# Output of a DFT surrogate for materials that may not exist

Calculations on CuTiS2 (P2_1/m, no. 11) with ML-r²SCAN yield a mean-field estimate of the ordering temperature of 345 K.

With ML-r2SCAN+rVV10, we obtain for Rh(111) on TiSi2(010) (Cmcm) a V_CPD of 0.53 eV.